Crystal & Symmetry & Theory & Predicted electronic band gap [eV] \\
\hline
K$_{3}$HPb$_{3}$O$_{8}$ & R$\bar{3}$m & ML-r²SCAN & 1.47 \\
In$_{12}$GeBi$_{3}$ & P4/mmm & ML-r²SCAN & 0.00 \\
CaMn$_{4}$P$_{12}$ & Im$\bar{3}$ & ML-r²SCAN & 0.00 \\
Rb2MgBi2 & Cmc21 & ML-r2SCAN+rVV10 & 0.27 \\